Machine-learning estimates, not calculations

Q: What does ML-predicted r²SCAN+rVV10 give for a LaMg3(110)/Ta6S(10-1) stack?
A: The work of separation is 2.55 J/m².